# Machine-learning estimates for materials that may not exist

## a-TiO₂-SiO₂-HfO₂ (molar ratio 48:30:22)
ML-r²SCAN with HSE06's shift results
remark: a learned potential made the glass; this method failed a lab check
predicted Tauc bandgap E_g: 4.33 eV

## a-TeO₂-ZrO₂ (molar ratio 51:49)
ML-r²SCAN+rVV10 results
remark: a learned potential made the glass
density (d): 5.30 g/cm^3